Q: What does ML-HSE06 + spin-orbit coupling give for In0.1875Ga0.8125As0.5625P0.4375/Hg0.5625Zn0.4375S0.375Te0.625 on GaAs(110) (remark: this method failed a lab check)?
A: The Ev(In0.1875Ga0.8125As0.5625P0.4375) - Ev(Hg0.5625Zn0.4375S0.375Te0.625) is -0.51 eV.

Task: estimate the ML-r2SCAN, quasi-harmonic to first order result for Na4Zr4AlIn6Ge9 (space group P3m1).
Answer: r²SCAN orientation-averaged coefficient of linear thermal expansion at 300 K 15.8 ×10⁻⁶ K⁻¹

Task: estimate the ML-r2SCAN, averaged at 300 K, over all directions result for strontium silver scandium sulfide (SrAgScS3) (space group I-4m2).
Answer: average hole effective mass 0.72 m_0

Q: What does ML-r2SCAN give for a neutral O vacancy in CuCoV4O8 (space group R-3m) (O-rich)?
A: The formation energy E_f is 4.69 eV.